Surrogate-model predictions

ML-r2SCAN+rVV10 run on Ta₂C(011̄1) [P3̄m1] on top of SiSe₂(110) [Ibam] (remark: this method failed a lab check: work of separation) finished: work of separation (WoS) = 1.2 J/m^2
ML-r2SCAN+rVV10 run on NiS(022̄1) [R3m] on top of Ta₂N(101̄0) [P3̄1m] finished: work of separation (WoS) = 3.2 J/m^2